crystal & functional & remark & conduction band offset (CBO, the insulator minus the semiconductor) [eV] \\
\hline
amorphous Be$_{0.6}$Si$_{0.4}$O$_{1.02}$N$_{0.25}$/4H-SiC heterojunction & ML-r²SCAN with hybrid band edges & a learned potential made the glass; this method failed a lab check & 2.21 \\
amorphous Si1O1.71N0.19 on 4H-SiC & ML-r²SCAN with hybrid band edges & a learned potential made the glass; this method failed a lab check & 2.93 \\
amorphous Zr0.8Dy0.2O1.9 on 4H-SiC & ML-r²SCAN with hybrid band edges & a learned potential made the glass; this method failed a lab check; 4f levels left out & 0.29 \\
amorphous La$_{0.8}$Ge$_{0.2}$O$_{1.16}$N$_{0.29}$/4H-SiC heterojunction & ML-r²SCAN with hybrid band edges & a learned potential made the glass; this method failed a lab check & 0.19 \\
amorphous Ga0.6Si0.4O1.03N0.44 on 4H-SiC & ML-r²SCAN with hybrid band edges & a learned potential made the glass; this method failed a lab check & 0.05 \\
amorphous Ga$_{0.6}$Hf$_{0.4}$O$_{1.46}$N$_{0.16}$/GaN heterojunction & ML-r²SCAN with hybrid band edges & a learned potential made the glass; this method failed a lab check & 1.06 \\
amorphous Al$_{0.7}$Ta$_{0.3}$O$_{1.8}$/InAlAs$_{2}$ heterojunction & ML-r²SCAN with hybrid band edges & a learned potential made the glass; this method failed a lab check & 1.62 \\
amorphous Sc0.8Ho0.2O1.5 on InAlAs2 & ML-r²SCAN with hybrid band edges & a learned potential made the glass; this method failed a lab check; 4f levels left out & 1.82 \\
amorphous Al$_{0.7}$Sn$_{0.3}$O$_{1.65}$/GaSb heterojunction & ML-r²SCAN with hybrid band edges & a learned potential made the glass; this method failed a lab check & 0.59 \\
amorphous Zr0.8Nb0.2O2.1 on Si & ML-r²SCAN with hybrid band edges & a learned potential made the glass; this method failed a lab check & 0.69 \\
amorphous Hf$_{0.6}$Ga$_{0.4}$O$_{1.31}$N$_{0.33}$/Ge heterojunction & ML-r²SCAN with hybrid band edges & a learned potential made the glass; this method failed a lab check & 1.86 \\
amorphous P$_{0.8}$Mg$_{0.2}$O$_{2.2}$/SiGe$_{3}$ heterojunction & ML-r²SCAN with hybrid band edges & a learned potential made the glass; this method failed a lab check & 4.29 \\
amorphous La$_{0.7}$Au$_{0.3}$O$_{1.29}$N$_{0.14}$/Ga$_{2}$AsP heterojunction & ML-r²SCAN with hybrid band edges & a learned potential made the glass; this method failed a lab check & 0.87 \\
amorphous Al$_{0.8}$Nd$_{0.2}$O$_{0.91}$N$_{0.39}$/monolayer MoS$_{2}$ heterojunction & ML-r²SCAN with hybrid band edges & a learned potential made the glass; this method failed a lab check; 4f levels left out & 2.44 \\
amorphous La$_{0.6}$Ba$_{0.4}$O$_{1.11}$N$_{0.12}$/Si heterojunction & ML-r²SCAN with hybrid band edges & a learned potential made the glass; this method failed a lab check & 0.83 \\
amorphous B0.7Ca0.3O1.5 on monolayer WS2 & ML-r²SCAN with hybrid band edges & a learned potential made the glass; this method failed a lab check & 2.96 \\